Approximate values from a learned model

With ML-r2SCAN+rVV10, we obtain for As$_{35}$Ge$_{38}$Se$_{13}$Te$_{14}$ glass (remark: a learned potential made the glass) a density of 5.06 g/cm³.